Estimated by a model fitted to DFT

{"formula": "P-3m1 SiTe2 (10-10)/I4/mmm Bi2O2Se (112) interface", "xc": "estimated r²SCAN+rVV10", "remark": "this method failed a lab check: work of separation", "work of separation W_sep [J m-2]": 0.36}
{"formula": "Fe (110)/SrMoO4 (001)", "xc": "estimated r²SCAN+rVV10", "remark": "this method failed a lab check: a work of adhesion's change between two substrates", "work of separation W_sep [J m-2]": 1.18}